Machine-learning estimates, not calculations

praseodymium(0001) (P63/mmc) on magnesium germanium nitride (100) (Pna21) by ML-estimated r2SCAN+rVV10 (remark: this method failed a lab check: work of separation) → work of separation 2.26 J/m^2
I4/mmm TiAl3(001) on P63/mmc Tm(10-10) by ML-estimated r2SCAN+rVV10 → work of separation 2.86 J/m^2
cerium(111)/lanthanum phosphate (001) stack by ML-estimated r2SCAN+rVV10 (remark: this method failed a lab check: a work of adhesion's change between two substrates) → work of separation 1.25 J/m^2
P-4m2 AlGaAs2(100) [zincblende (110)] on Pna21 MgSiN2(010) by ML-estimated r2SCAN+rVV10 → work of separation 1.03 J/m^2
platinum(001)/TiAl-terminated Ti3AlC(001) stack by ML-estimated r2SCAN+rVV10 (remark: this method has passed no lab check, and failed one on pairs that react) → work of separation 5.28 J/m^2
scandium monoselenide (100) (Fm-3m) on hafnium disilicide (010) (Cmcm) by ML-estimated r2SCAN+rVV10 → work of separation 1.88 J/m^2
carbon(0001) (P63/mmc) on TiRu(100) (Pm-3m) by ML-estimated r2SCAN+rVV10 → work of separation 2.18 J/m^2
zirconium monosilicide (001) (Cmcm) on potassium triselenide (110) (Cmc21) by ML-estimated r2SCAN+rVV10 (remark: this method failed a lab check: work of separation) → work of separation 1.3 J/m^2
ruthenium aluminide (100) (Pm-3m) on hafnium oxide (11-1) (P21/c) by ML-estimated r2SCAN+rVV10 (remark: this method failed a lab check: work of separation) → work of separation 2.19 J/m^2
vanadium phosphide (10-10) (P63/mmc) on Ti3O(10-11) (P-31c) by ML-estimated r2SCAN+rVV10 → work of separation 3.44 J/m^2
niobium diselenide (0001) (P63/mmc) on titanium disulfide (0001) (P-3m1) by ML-estimated r2SCAN+rVV10 (remark: this method failed a lab check: work of separation) → work of separation 0.37 J/m^2
niobium nitride (10-12) (P-6m2) on ruthenium disulfide (100) (Pa-3) by ML-estimated r2SCAN+rVV10 (remark: this method failed a lab check: work of separation) → work of separation 3.2 J/m^2
pentamolybdenum trisilicide (110) (I4/mcm) on Zr5Ge3(10-10) (P63/mcm) by ML-estimated r2SCAN+rVV10 → work of separation 3.78 J/m^2
calcium selenide (100) (Fm-3m) on rubidium manganese fluoride (100) (Pm-3m) by ML-estimated r2SCAN+rVV10 → work of separation 1.16 J/m^2
dizirconium silicide (211) (I4/mcm) on gallium borate (10-11) (R-3c) by ML-estimated r2SCAN+rVV10 (remark: this method failed a lab check: work of separation) → work of separation 2.18 J/m^2
lead(111)/rutile-structured silica(110) stack by ML-estimated r2SCAN+rVV10 (remark: this method failed a lab check: a work of adhesion's change between two substrates) → work of separation 0.5 J/m^2
TbZn(110) (Pm-3m) on dihafnium silicide (101) (I4/mcm) by ML-estimated r2SCAN+rVV10 → work of separation 2.74 J/m^2
Fm-3m Pt(100) on Pm-3m ScPd3(100) by ML-estimated r2SCAN+rVV10 → work of separation 5.47 J/m^2
Pnma PtSi(011) on P-3m1 La2O3(0001) by ML-estimated r2SCAN+rVV10 (remark: this method failed a lab check: work of separation) → work of separation 1.72 J/m^2
molybdenum dioxide (001) (P42/mnm) on Nb4N5(001) (I4/m) by ML-estimated r2SCAN+rVV10 → work of separation 2.38 J/m^2
Pm-3m ScRh3(111) on P63/mmc InGaO3(0001) by ML-estimated r2SCAN+rVV10 (remark: this method failed a lab check: work of separation) → work of separation 2.5 J/m^2
tungsten diphosphide (021) (Cmc21) on copper diselenide (010) (Pnnm) by ML-estimated r2SCAN+rVV10 → work of separation 0.63 J/m^2
molybdenum disilicide (110) (I4/mmm) on indium(101) (I4/mmm) by ML-estimated r2SCAN+rVV10 → work of separation 1.68 J/m^2
Fd-3m Ge(100) on Pm-3m KMgF3(110) by ML-estimated r2SCAN+rVV10 → work of separation 0.55 J/m^2